However they are worded, all statements below give machine-learned estimates of the named method's results, not calculations or measurements. Some random noise has been added.

The surrogate DFT-HSE06 number for the binding energy Eb (neutral defects, > 0 is attractive) of a defect pair of interstitial copper and interstitial aluminum in hexagonal BN is 2.24 eV.
Result for C on Si's site next to Mg on Ge's site in zinc-blende SiGe (F-43m, an ordered alloy), surrogate DFT-HSE06 level, binding energy (positive if they attract) (between neutral defects): 1.5 eV.
Evaluating the dopant segregation energy (positive if the dopant prefers the semiconductor interior to every interface site) for a substitutional selenium atom at the interface between VGe2 and Si(100) (remark: an idealized interface) with surrogate DFT-r2SCAN gives -2.08 eV.
Surrogate DFT-HSE06 E_bind (isolated defects minus complex) for neutral defects for the (Pt(Ge) + H(i)) complex in Ge (germanium): 1.90 eV.
For the Eb (positive means attraction) for neutral pair from neutral constituents of a pair made of substitutional Sb and an Al interstitial in silicon, surrogate DFT-HSE06 yields 0.1 eV.
Method: surrogate DFT-HSE06; property: Eb (positive if bound) for neutral pair from neutral constituents; structure: Ge-site Nb adjacent to Ge-site Pt in zincblende SiGe (compositionally ordered alloy); value: 1.82 eV.
Estimated overall cluster binding energy (all species neutral, positive when more stable than the fully separated parts) for a vacancy with two Zn and two Sn on neighbouring lattice sites in α-germanium (surrogate DFT-HSE06): 3.59 eV.
